Formula; Method; Remark; DC dielectric constant
a-Ge0.51Te0.36Se0.13; ML-r2SCAN; a learned potential made the glass; 29.2
a-Si0.66Al0.18Zr0.16O1.91; ML-r2SCAN; a learned potential made the glass; 5.81